Rough figures, taken from calculations and perturbed at random

{"compound": "β-gallium oxide", "system": "Ca-Zn pair (Ca_Ga–Zn_Ga)", "method": "approximate HSE06", "transition level above valence band (-1/-2) [eV]": 1.57}
{"compound": "baddeleyite-type hafnium oxide", "system": "Sn-N pair (Sn_Hf–N_i)", "method": "approximate HSE06", "transition level below conduction band (+1/0) [eV]": 3.46}
{"compound": "wurtzite AlN", "space_group": "P63mc", "system": "Hf on Al's site next to S on N's site", "method": "approximate HSE06", "remark": "at or just beyond a band edge in HSE06", "transition level above valence band (0/-1) [eV]": 6.07}
{"compound": "GaN", "space_group": "P63mc", "system": "Ti migration by the vacancy mechanism, wurtzite, on Ga's site, paired with a vacancy of Ga, charge -2", "method": "approximate r2SCAN", "migration barrier (within the (0 0 1) plane) [eV]": 2.49}
{"compound": "sinoite (disilicon dinitride oxide)", "system": "B-B pair (B_Si–B_Si)", "method": "approximate HSE06", "binding energy (positive if they attract) (B_Si(-1) + B_Si(-1) → B_Si–B_Si(-2)) [eV]": -0.94}
{"compound": "alpha-quartz silica", "space_group": "P3221", "system": "Mg-Cu pair (Mg_Si–Cu_i)", "method": "approximate HSE06", "remark": "Mg_Si–Cu_i(0) can rearrange into a lower defect; Mg_Si–Cu_i can rearrange into a lower defect", "binding energy (positive if they attract) (Mg_Si(-1) + Cu_i(+1) → Mg_Si–Cu_i(0)) [eV]": 4.25}
{"compound": "4H-SiC", "space_group": "P63mc", "system": "Mg on Si's site next to Si on C's site", "method": "approximate HSE06", "binding energy (positive if they attract) (Fermi level at mid-gap) [eV]": 0.58}
{"compound": "Si (silicon)", "system": "Ga-S pair (Ga_Si–S_Si)", "method": "approximate HSE06", "binding energy (positive if they attract) (Ga_Si(-1) + S_Si(+1) → Ga_Si–S_Si(0)) [eV]": 1.19}